Ba3MgGe3RuO11 (P-1), at 300 K / ML-DFT (r2SCAN) / κ_lat (c axis): 2.17 W/(m·K)